Q: What does ML-r²SCAN give for GeH$_2$K$_2$O$_{14}$P$_4$ (space group #2)?
A: The m$_e$* (DOS) is 0.67 m₀.